HfLi6Si4O13 (space group Pc, no. 7) was studied in ML-HSE06 hybrid DFT, where its R (below Eg) equals 0.0563.
Within ML-r2SCAN meta-GGA, V2Cd2O7 (space group C2/c, no. 15) is found to have a R (below Eg) of 0.113.
Ca3ScGaWO12 (space group P1) was studied in ML-r2SCAN meta-GGA, where its R (below Eg) equals 0.101.
NpYLi2F8 (space group I-4, no. 82) was studied in ML-HSE06 hybrid DFT, where its R (below Eg) equals 0.0424.
AlMnK2OF9 (space group Cc, no. 9) was studied in ML-r²SCAN+U and HSE06, where its R (below Eg) equals 0.0360.
Within ML-HSE06 hybrid DFT, GaSr3Li3P4 (space group P63mc, no. 186) is found to have a R (below Eg) of 0.202.
Within ML-r2SCAN meta-GGA, Sc2W3O12 (space group Pbcn) is found to have a R (below Eg) of 0.074.
Na3WO4F (space group P4/nmm) was studied in ML-HSE06 hybrid DFT, where its R (below Eg) equals 0.0452.
CuIGeSe4 (space group I-4, no. 82) was studied in ML-HSE06 hybrid DFT, where its R (below Eg) equals 0.220.
MgAgPO4 (space group Pbcn, no. 60) was studied in ML-HSE06 hybrid DFT, where its R (below Eg) equals 0.069.
Within ML-r²SCAN and r²SCAN+rVV10, AgGaCd2Se3S (space group I-42m, no. 121) is found to have a R (below Eg) of 0.200.
Within ML-r2SCAN meta-GGA, Zn2MgN2 (space group P-3m1, no. 164) is found to have a R (below Eg) of 0.216.